{"formula": "LaYCd2As2O2", "sg": "P4mm", "xc": "ML-r2SCAN", "remark": "without LO-TO splitting", "highest zone-center phonon [cm-1]": 445}
{"formula": "SiMoO3", "sg": "C2/c", "xc": "ML-r²SCAN+U", "remark": "without LO-TO splitting", "highest zone-center phonon [cm-1]": 1044}